orthorhombic Ti10Fe5Ru3Pt (space group Cmmm, #65); ML-r²SCAN; ρλ: 18.1 ×10⁻¹⁶ Ω m²
tetragonal Sc2Pt2Ag (space group P4/mbm, #127); ML-r²SCAN; ρλ: 12.9 ×10⁻¹⁶ Ω m²
monoclinic MnPt2Nb6 (space group C2/m, #12); ML-r²SCAN; ρλ: 15.6 ×10⁻¹⁶ Ω m²
orthorhombic AcRh3In2 (space group Cmmm, #65); ML-r²SCAN; ρλ: 18.9 ×10⁻¹⁶ Ω m²
trigonal Nb3ReC2 (space group P3221, #154); ML-r²SCAN; ρλ: 24.4 ×10⁻¹⁶ Ω m²
hexagonal Mg3Ru2NiSn3 (space group P-62m, #189); ML-r²SCAN; ρλ: 18.3 ×10⁻¹⁶ Ω m²
tetragonal HfSiP (space group P4/nmm, #129); ML-r2SCAN+rVV10; ρλ: 14.2 ×10⁻¹⁶ Ω m²
tetragonal LaZnAl6 (space group P4/mmm, #123); ML-r²SCAN; ρλ: 19.2 ×10⁻¹⁶ Ω m²
hexagonal Zr3Si2RuAl3 (space group P-62m, #189); ML-r²SCAN; ρλ: 21.4 ×10⁻¹⁶ Ω m²
tetragonal LaGe4N4 (space group I4/m, #87); ML-r²SCAN; ρλ: 31.5 ×10⁻¹⁶ Ω m²
orthorhombic Ag3Ru2IrGe3 (space group Pmmn, #59); ML-r²SCAN; ρλ: 19.5 ×10⁻¹⁶ Ω m²
rhombohedral Y15HfO24 (space group R-3, #148); ML-r²SCAN; ρλ: 114 ×10⁻¹⁶ Ω m²